Estimated by a model fitted to DFT

compound	symmetry	system	method	remark	result
wurtzite ZnO	P63mc	N substituting for O next to a Cr atom at an interstitial site	ML-estimated HSE06	-	pair binding energy (N_O(0) + Cr_i(+3) → N_O–Cr_i(+3)) 1.19 eV
h-BN	P63/mmc	nearest-neighbour pair of C on the B sublattice and a single Ga atom replacing N	surrogate HSE06	-	association energy for C_B(0) + Ga_N(0) → C_B–Ga_N(0) 3.15 eV
diamond (C)	-	Se_C substitutional defect directly beside Si occupying one C site	ML-predicted HSE06	shallow levels aren't counted	+1/0 ionization level above the VBM 3.26 eV
rutile GeO2	-	N on O's site next to Zr on Ge's site	ML-HSE06	-	fixed-charge binding energy (q = 0) -0.27 eV